1. LaSb8H6Os2Ru (R32): ML-r²SCAN shifted to the HSE06 gap n_o(589 nm) 4.50